Surrogate-model predictions.

Q: What does ML-r2SCAN give for Au$_2$RhPd$_{16}$AgAl$_2$ (C222, No. 21)?
A: The resistivity ρ at 300 K is 19.3 μΩ cm.

Q: What does ML-r²SCAN+rVV10 give for P63/mmc Nb2GaC(0001) on Fm-3m PbF2(110) (remark: this method failed a lab check)?
A: The work of separation (WoS) is 1.98 J m⁻².

Task: estimate the ML-r²SCAN+rVV10 result for I4/mmm K2HgO2(001) on P-3m1 SrZn2As2(0001) (remark: this method failed a lab check).
Answer: work of separation (WoS) 0.49 J m⁻²

Task: estimate the ML-r2SCAN result for glassy SiO$_2$–Ta$_2$O$_5$–MgO (76.7 mol% SiO$_2$, 16.3 mol% Ta$_2$O$_5$, 7 mol% MgO) (remark: a learned potential made the glass).
Answer: energy of formation per atom -2.92 eV/atom

Task: estimate the ML-r2SCAN result for Sc3In2Ga (P4/mmm).
Answer: Drude plasma frequency 3.65 eV

Task: estimate the ML-r2SCAN result for Gd$_2$OSeF$_2$ (P6$_3$/m, No. 176) (300 K).
Answer: isotope-pure lattice thermal conductivity (LTC) 3.21 W/(m·K)

Task: estimate the ML-r²SCAN+rVV10 result for amorphous Ge18As31Zr51 (remark: a learned potential made the glass).
Answer: E 103 GPa

Task: estimate the ML-r2SCAN result for CrV$_3$Ta$_2$ (R$\bar{3}$m, No. 166).
Answer: predicted band gap E$_g$ 0.00 eV

Q: What does ML-r2SCAN give for BaPdSnSb (Cmcm)?
A: The resistivity ρ at 300 K is 33.2 μΩ cm.

Task: estimate the ML-r2SCAN result for Si$_3$W on an a-SiO$_2$ substrate (remark: a learned potential made the glass; this method failed a lab check).
Answer: effective work function (EWF) 4.30 eV

Q: What does ML-r²SCAN+rVV10 with HSE06 band edges give for P42/mnm IrO2(110) on P43212 ZnP2(001) (remark: this method failed a lab check)?
A: The barrier height Φ$_{Bn}$ is 1.11 eV.

Q: What does ML-r²SCAN+rVV10 give for glassy La$_2$O$_3$–TiO$_2$ (56.2 mol% La$_2$O$_3$, 43.8 mol% TiO$_2$) (remark: a learned potential made the glass)?
A: The ΔE$_{form}$ is -3.66 eV/atom.

Q: What does ML-r2SCAN give for RbB$_4$CN$_3$ (P$\bar{6}$2m, No. 189) (300 K)?
A: The isotope-pure lattice thermal conductivity (LTC) is 44 W/(m·K).

Task: estimate the ML-r2SCAN result for the (101) facet of RuSrLa$_2$O$_6$ (I4/m, No. 87).
Answer: surface energy σ 1.04 J m⁻²

Q: What does ML-r²SCAN+rVV10 give for glassy TeO$_2$–Bi$_2$O$_3$–ZrO$_2$ (72.2 mol% TeO$_2$, 18.3 mol% Bi$_2$O$_3$, 9.5 mol% ZrO$_2$) (remark: a learned potential made the glass)?
A: The density is 6.43 g/cm3.

Q: What does ML-r2SCAN give for Cu$_2$RuTi$_2$ (I4/mmm, No. 139)?
A: The shear modulus G is 80 GPa.

Task: estimate the ML-r2SCAN result for glassy Al$_2$O$_3$–SiO$_2$–GeO$_2$ (36.1 mol% Al$_2$O$_3$, 38.1 mol% SiO$_2$, 25.9 mol% GeO$_2$) (remark: a learned potential made the glass).
Answer: total dielectric constant (electronic + ionic) 6.75

Q: What does ML-r2SCAN give for a neutral platinum-site vacancy in ScGePt$_2$ (I4/mmm, No. 139) (under platinum-rich conditions)?
A: The ΔE$_f$ is 1.37 eV.

Task: estimate the ML-HSE06 result for CrZnMg$_{14}$O$_{16}$ (Pmmm, No. 47).
Answer: electronic dielectric constant 3.17

Task: estimate the ML-r²SCAN+rVV10 result for the (111) facet of GeAs (germanium monoarsenide) (Cmcm, No. 63).
Answer: E$_{vac}$ − E$_F$ 4.71 eV

Task: estimate the ML-r2SCAN result for a dilute Ge solute in Mn (Im-3m).
Answer: E$_{sol}$ relative to the pure solute element -0.51 eV

Task: estimate the ML-r²SCAN+rVV10 with HSE06 band edges result for MgAl$_2$O$_4$(100) on KF(100).
Answer: valence band offset ΔE$_v$ (positive if lower in KF) 1.78 eV

Q: What does ML-HSE06 with spin–orbit coupling give for the In$_{0.25}$Ga$_{0.75}$As$_{0.875}$Sb$_{0.125}$/In$_{0.625}$Ga$_{0.375}$As$_{0.8125}$P$_{0.1875}$ heterojunction, coherently strained to (001)-oriented In$_{0.375}$Al$_{0.625}$As (remark: this method failed a lab check)?
A: The conduction band offset ΔE$_c$ (positive if lower in In$_{0.25}$Ga$_{0.75}$As$_{0.875}$Sb$_{0.125}$) is -0.08 eV.

Q: What does ML-r2SCAN give for a neutral manganese-site vacancy in Mn$_3$Sr$_5$Sb$_3$O$_8$ (Pm, No. 6) (under manganese-rich conditions)?
A: The ΔE$_f$ is 1.59 eV.